# Machine-learning estimates

ML-r2SCAN+rVV10 with HSE06 band edges predicts that the 1L PdSe2/Ru(11-20) interface (remark: this method failed a lab check) has an n-type Schottky barrier height of 1.2 eV.

ML-r2SCAN+rVV10 with HSE06 band edges predicts that monolayer PdSe2 on As(0001) (remark: this method failed a lab check) has an n-type Schottky barrier height of 0.9 eV.